Estimates for ideal, clean interfaces

PtCoO2(11−20)–CuAu(101) interface by surrogate r2SCAN+rVV10 (remark: this method has passed no lab check, and failed one on pairs that react) => work of separation 1.95 J/m2
trigonal SiTe2(01-11)/C11b TaNi2(001) stack by surrogate r2SCAN+rVV10 => work of separation 3.1 J/m2